The Ga_{Sn} defect in Ag₂MgSnS₄ [I4̄] was studied in ML-r²SCAN with HSE06 band edges (remark: further charges may be stable), where its (-1/0) level relative to the valence band maximum equals 0.29 eV.
Within ML-r²SCAN, amorphous SiO2/HfO2 with an oxide layer of Ce (remark: a learned potential made the glass; this method failed a lab check; the HfO2 is largely crystalline) is found to have a V_th shift of -0.486 V.
the Sn (100)/ML Bi₂Te₃ junction was studied in ML-r²SCAN+rVV10, where its unrelaxed work of adhesion equals 0.40 J/m².
Within ML-HSE, melt-quenched amorphous GaTeSe (atomic ratio Ga:Te:Se = 10:11:79) (remark: a learned potential made the glass) is found to have a predicted bandgap without tail states of 1.72 eV.